Surrogate-model predictions

1. A-La2O3, Ge-Ga pair (Ge(La)–Ga(O)): estimated hybrid DFT (HSE06) (remark: shallow levels aren't counted) transition level ε(+2/0) measured from the VBM 3.02 eV
2. 4H-SiC (space group P63mc), F on C's site next to Mg on C's site: ML-hybrid DFT (HSE06) (remark: shallow levels aren't counted) transition level ε(0/−1) measured from the VBM 1.91 eV